Estimates for ideal, clean interfaces

{"formula": "rubidium iodide (100) [Fm-3m] with an indium nitride (0001)B [P63mc] overlayer", "xc": "surrogate r²SCAN+rVV10", "work of separation [J/m2]": 0.57}
{"formula": "indium monosulfide (100) [Pnnm] with a Ba3As2O8(01-12) [R-3m] overlayer", "xc": "surrogate r²SCAN+rVV10", "work of separation [J/m2]": 0.55}
{"formula": "SrGa2Te4(110) [Cccm] with a lead(111) [Fm-3m] overlayer", "xc": "surrogate r²SCAN+rVV10", "remark": "this method failed a lab check: work of separation", "work of separation [J/m2]": 0.68}
{"formula": "gold(001) on top of calcium carbonate (10−14) (calcite type)", "xc": "surrogate r²SCAN+rVV10", "remark": "this method failed a lab check: a work of adhesion's change between two substrates", "work of separation [J/m2]": 0.57}
{"formula": "sodium fluoride (100) [Fm-3m] with an AuSn(0001) [P63/mmc] overlayer", "xc": "surrogate r²SCAN+rVV10", "remark": "this method failed a lab check: work of separation", "work of separation [J/m2]": 0.26}
{"formula": "Fm-3m Cu(111) on C2/c BiVO4(110)", "xc": "surrogate r²SCAN+rVV10", "remark": "this method failed a lab check: work of separation", "work of separation [J/m2]": 0.86}
{"formula": "V3Sn(111) [Pm-3n] with a titanium diselenide (0001) [P-3m1] overlayer", "xc": "surrogate r²SCAN+rVV10", "work of separation [J/m2]": 2.03}
{"formula": "Nb5Te4(100) [I4/m] with an YIr2(110) [Fd-3m] overlayer", "xc": "surrogate r²SCAN+rVV10", "work of separation [J/m2]": 1.58}
{"formula": "Cu3Sn(001) [Pmmn] with a Ti5Se4(110) [I4/m] overlayer", "xc": "surrogate r²SCAN+rVV10", "work of separation [J/m2]": 1.05}
{"formula": "CsHgF3(110) [Pm-3m] with a molybdenum diphosphide (010) [Cmc21] overlayer", "xc": "surrogate r²SCAN+rVV10", "remark": "this method failed a lab check: work of separation", "work of separation [J/m2]": 1.09}
{"formula": "tungsten disulfide (0001) [P63/mmc] with a trititanium aluminide (0001) [P63/mmc] overlayer", "xc": "surrogate r²SCAN+rVV10", "remark": "this method failed a lab check: work of separation", "work of separation [J/m2]": 1.37}
{"formula": "Nb5Se4(110) [I4/m] with a hafnium dihydride (101) [I4/mmm] overlayer", "xc": "surrogate r²SCAN+rVV10", "work of separation [J/m2]": 1.46}
{"formula": "magnesium antimonide (0001) [P-3m1] with a thallium fluoride (001) [Pbcm] overlayer", "xc": "surrogate r²SCAN+rVV10", "work of separation [J/m2]": 0.94}
{"formula": "dinickel germanide (001) [Pnma] with a platinum(100) [Fm-3m] overlayer", "xc": "surrogate r²SCAN+rVV10", "work of separation [J/m2]": 4.13}
{"formula": "P6/mmm NdGa2(0001) on Pm-3n Nb3Te(111)", "xc": "surrogate r²SCAN+rVV10", "work of separation [J/m2]": 3.2}
{"formula": "lead iodide (0001) [P63mc] with a niobium arsenide (103) [I41md] overlayer", "xc": "surrogate r²SCAN+rVV10", "remark": "this method failed a lab check: work of separation", "work of separation [J/m2]": 0.31}
{"formula": "lanthanum oxide (0001) [P-3m1] with a hafnium ditelluride (0001) [P-3m1] overlayer", "xc": "surrogate r²SCAN+rVV10", "remark": "this method failed a lab check: work of separation", "work of separation [J/m2]": 0.47}
{"formula": "P-3m1 PdTe2(0001) on P63/mmc C(0001)", "xc": "surrogate r²SCAN+rVV10", "work of separation [J/m2]": 0.35}
{"formula": "gold(111) on top of B-terminated magnesium diboride (0001) (aluminium diboride type)", "xc": "surrogate r²SCAN+rVV10", "remark": "this method has passed no lab check, and failed one on pairs that react", "work of separation [J/m2]": 2.88}
{"formula": "P63/mmc Lu(10-10) on Pm-3m RbAu(100)", "xc": "surrogate r²SCAN+rVV10", "remark": "this method failed a lab check: work of separation", "work of separation [J/m2]": 1.64}
{"formula": "indium germanate (110) [C2/m] with a magnesium diboride (0001) [P6/mmm] overlayer", "xc": "surrogate r²SCAN+rVV10", "remark": "this method failed a lab check: work of separation", "work of separation [J/m2]": 2.57}
{"formula": "nickel subsulfide (10-11) [R32] with an Y4C5(100) [Pbam] overlayer", "xc": "surrogate r²SCAN+rVV10", "work of separation [J/m2]": 1.74}
{"formula": "gadolinium niobate (010) [C2/c] with a tantalum dioxide (110) [P42/mnm] overlayer", "xc": "surrogate r²SCAN+rVV10", "remark": "this method failed a lab check: work of separation", "work of separation [J/m2]": 1.56}
{"formula": "niobium iron antimonide (110) [F-43m] with a Ti2Se(010) [Pnnm] overlayer", "xc": "surrogate r²SCAN+rVV10", "remark": "this method failed a lab check: work of separation", "work of separation [J/m2]": 2.59}
{"formula": "P42/nmc ZrO2(001) on P63/mmc BN(0001)", "xc": "surrogate r²SCAN+rVV10", "work of separation [J/m2]": 0.33}
{"formula": "Cu2CdGeTe4(110) [I-42m] with an indium monotelluride (110) [Fm-3m] overlayer", "xc": "surrogate r²SCAN+rVV10", "remark": "this method failed a lab check: work of separation", "work of separation [J/m2]": 0.65}
{"formula": "yttrium oxyfluoride (0001) [R-3m] with a sodium yttrium sulfide (0001) [R-3m] overlayer", "xc": "surrogate r²SCAN+rVV10", "work of separation [J/m2]": 0.42}
{"formula": "P63/mmc Sm(0001) on P-3m1 ZrS2(0001)", "xc": "surrogate r²SCAN+rVV10", "remark": "this method failed a lab check: work of separation", "work of separation [J/m2]": 2.9}
{"formula": "lanthanum yttrium oxide (100) [Pnma] with a Cu2HgSiTe4(110) [I-42m] overlayer", "xc": "surrogate r²SCAN+rVV10", "work of separation [J/m2]": 0.82}
{"formula": "lead sesquioxide (10-1) [P21/c] with a silver(100) [Fm-3m] overlayer", "xc": "surrogate r²SCAN+rVV10", "remark": "this method failed a lab check: work of separation", "work of separation [J/m2]": 1.36}
{"formula": "Pbcm CaNb2O4(100) on I-4 ZnIn2Se4(100)", "xc": "surrogate r²SCAN+rVV10", "work of separation [J/m2]": 1.28}
{"formula": "I4/mmm Pt2Si(100) on Fm-3m LiI(100)", "xc": "surrogate r²SCAN+rVV10", "remark": "this method failed a lab check: work of separation", "work of separation [J/m2]": 0.59}